Output of a DFT surrogate for known or invented materials (not first-principles results)

At the ML-r2SCAN meta-GGA level, orthorhombic KRbSc2Mo4O16 [#19] shows an electron Frohlich coupling of 8. According to ML-r²SCAN+rVV10 and r²SCAN, orthorhombic Rb3SeS2 [#55] has an electron Frohlich coupling of 3.5. At the ML-r2SCAN meta-GGA level, trigonal CaSbTaO6 [#149] shows an electron Frohlich coupling of 2.6. According to ML-r2SCAN meta-GGA, tetragonal Ba3RaNa8O8 [#141] has an electron Frohlich coupling of 3.0. According to ML-r2SCAN meta-GGA, tetragonal Hf2Ti2N2O5 [#108] has an electron Frohlich coupling of 1.9. According to ML-r2SCAN meta-GGA, PrPN2 [C2/c] has an electron Frohlich coupling of 1.3. At the ML-r2SCAN meta-GGA level, Ca10(VO4)6Se [P-3] shows an electron Frohlich coupling of 10. At the ML-r2SCAN meta-GGA level, RaSbAsS6 [P312] shows an electron Frohlich coupling of 1.4. According to ML-r2SCAN meta-GGA, trigonal Ca3HfSn2O9 [#164] has an electron Frohlich coupling of 2.1. At the ML-r2SCAN meta-GGA level, beta-Ni2P2O7 shows an electron Frohlich coupling of 7. At the ML-r²SCAN+rVV10 and r²SCAN level, orthorhombic Gd2TeSe2 [#36] shows an electron Frohlich coupling of 1.7. At the ML-r2SCAN meta-GGA level, triclinic Sm2Te2Mo2O15 [#1] shows an electron Frohlich coupling of 6.